# Predictions of a model fitted to DFT for real and hypothetical materials

Zinc incorporated on the germanium sublattice (Zn(Ge)) in MgGeN2 [I-42d] was studied in ML-r²SCAN with HSE06 band edges (remark: further charges may be stable), where its (0/-) level relative to the valence band maximum equals 1.43 eV.
Fluorine incorporated on the sulfur sublattice (F(S)) in Zn4CaS5 [P3m1] was studied in ML-DD-RSH-CAM (remark: further charges may be stable), where its (0/-) level relative to the valence band maximum equals 3.36 eV.
Within ML-r²SCAN+rVV10 with HSE06 band edges, nitrogen incorporated on the selenium sublattice (N(Se)) in WSe2 [P6_3/mmc] (remark: further charges may be stable) is found to have a (0/-) level relative to the valence band maximum of 0.28 eV.
A tellurium-site vacancy (V(Te)) in YLiTe2 [P-3m1] was studied in ML-r²SCAN+rVV10 with HSE06 band edges (remark: further charges may be stable), where its (0/-) level relative to the valence band maximum equals 1.73 eV.
Within ML-r²SCAN+rVV10 with HSE06 band edges, Li on Hg's site in HgCd7Te8 [F-43m] (remark: further charges may be stable) is found to have a (0/-) level relative to the valence band maximum of 0.04 eV.
Within ML-HSE06, strontium on the gallium site (Sr(Ga)) in Ga6SrBa2Se4S2 [I4_1/amd] (remark: further charges may be stable) is found to have a (0/-) level relative to the valence band maximum of 0.70 eV.
Within ML-r²SCAN with HSE06 band edges, a silver-site vacancy (V(Ag)) in ScAgO2 [R-3m] (remark: further charges may be stable) is found to have a (0/-) level relative to the valence band maximum of 0.23 eV.
Carbon incorporated on the arsenic sublattice (C(As)) in sperrylite (PtAs2) was studied in ML-r²SCAN with HSE06 band edges (remark: further charges may be stable), where its (0/-) level relative to the valence band maximum equals 0.02 eV.
Carbon incorporated on the oxygen sublattice (C(O)) in GeOs2O6 [P2_1/c] was studied in ML-r²SCAN with HSE06 band edges (remark: further charges may be stable), where its (0/-) level relative to the valence band maximum equals 0.95 eV.
Within ML-HSE06, carbon incorporated on the sulfur sublattice (C(S)) in ordered Cd0.5Hg0.5S [P-4m2] (remark: further charges may be stable) is found to have a (0/-) level relative to the valence band maximum of 1.03 eV.
La on Au's site in BaLaAuS3 [Cmcm] was studied in ML-r²SCAN with HSE06 band edges (remark: further charges may be stable), where its (0/-) level relative to the valence band maximum equals 2.29 eV.
Within ML-HSE06, gallium on the nitrogen site (Ga(N)) in GaN [F-43m] (remark: further charges may be stable) is found to have a (0/-) level relative to the valence band maximum of 2.66 eV.